Machine-learning estimates for known or invented materials (not first-principles results).

When CuMnO$_2$ in I$\bar{4}$2d is calculated with ML-r2SCAN (remark: without LO-TO splitting), the highest Γ-point phonon frequency is 566 1/cm.

When Sr$_7$TiSe$_2$I$_{14}$O$_{48}$ in Pc is calculated with ML-r2SCAN (remark: without LO-TO splitting), the highest Γ-point phonon frequency is 874 1/cm.

When Ga15Si2N15 in Pa-3 is calculated with ML-r2SCAN (remark: without LO-TO splitting), the highest Γ-point phonon frequency is 795 1/cm.

We ran ML-r2SCAN+rVV10 on Si$_3$As$_2$S$_3$ in P1 (remark: without LO-TO splitting) and found that its highest Γ-point phonon frequency is 549 1/cm.

When hafnium selenite (Hf(SeO$_3$)$_2$) in P2$_1$/c is calculated with ML-r2SCAN (remark: without LO-TO splitting), the highest Γ-point phonon frequency is 934 1/cm.

When NiHfF$_6$ in R$\bar{3}$ is calculated with ML-r2SCAN+U (remark: without LO-TO splitting), the highest Γ-point phonon frequency is 647 1/cm.

We ran ML-r2SCAN on Sr$_6$Bi$_6$S$_{11}$O$_{12}$ in Cc (remark: without LO-TO splitting) and found that its highest Γ-point phonon frequency is 843 1/cm.

We ran ML-HSEsol on Sr$_2$OTe in P4/nmm (remark: without LO-TO splitting) and found that its highest Γ-point phonon frequency is 435 1/cm.

We ran ML-r2SCAN on CeY$_2$TiV$_2$O$_{12}$ in P$\bar{3}$m1 (remark: without LO-TO splitting) and found that its highest Γ-point phonon frequency is 882 1/cm.

We ran ML-r2SCAN+U on GaCrTaO6 in P42nm (remark: without LO-TO splitting) and found that its highest Γ-point phonon frequency is 829 1/cm.

When BaMg2(AcO3)2 in P1 is calculated with ML-r2SCAN (remark: without LO-TO splitting), the highest Γ-point phonon frequency is 616 1/cm.

We ran ML-r2SCAN on NiRh$_2$Se$_4$ in Fd$\bar{3}$m (remark: without LO-TO splitting) and found that its highest Γ-point phonon frequency is 262 1/cm.